Machine-learning estimates, not calculations

{"compound": "orthorhombic InGaN2(100) [wurtzite (11-20)] with a cubic Co2MnGe(110) overlayer", "method": "ML-predicted r2SCAN+rVV10", "remark": "this method failed a lab check: work of separation", "work of separation per unit area [J/m²]": 2.4}